Estimates, from a fitted model

# ML-estimated band gap [electron-volts]; ML-estimated Debye θ [K]; ML-estimated point of fusion [K]
LiGa0.85In0.15S2 is 3.77 340 1200
CuCoCs4 is 1.85 75 450
In8S6.6Te8.4 is 1.25 190 980
Pb0.94Sr0.06S (Fm-3m) is 0.56 200 1400
ScTe9 is 0.41 150 780
Ga2Ba3AgTe12 is 0.77 170 1100
BaLaAg0.99Cu0.01Se3 is 2.24 210 1500
AgSe2Y is 1.86 210 1400
K3NbO2Cl5 is 3.15 200 720
RbAl5S1.6Te6.4 is 2.43 180 1200
Be3LaP3 (P6_3/mmc) is 0.44 520 1800
CeTl2Te3 is 0.79 140 1200
As2Te1.2S0.8Se is 1.07 190 670
SbGeAsSe is 0.61 200 820
Cu2ZrTe2.1Se0.9 is 0.53 200 1300
HSbO2 is 3.43 240 680